Learned estimates of DFT results for real and hypothetical materials (not calculations).

K2SnSb2 (Ibam) by ML-r2SCAN+rVV10 => electron effective mass 0.94 electron masses
Ag2Ru2O7 (C2/m) by ML-r²SCAN => electron effective mass 2.29 electron masses
Mg2SbBO6 (Pnma) by ML-r²SCAN => electron effective mass 0.49 electron masses
C2H8N4O6Zn (P-1) by ML-r2SCAN+rVV10 => electron effective mass 12.2 electron masses
Cd2PCl (Pmc21) by ML-r2SCAN+rVV10 => electron effective mass 0.198 electron masses
CuMg14CdO16 (Pmmm) by ML-r2SCAN+U => electron effective mass 3.6 electron masses
BaMg2As2 (P-3m1) by ML-r2SCAN, without spin-orbit coupling, over all directions => electron effective mass 0.40 electron masses
Ni(IO3)2 (P21) by ML-HSE06 with spin-orbit coupling where it matters, over all directions => electron effective mass 2.11 electron masses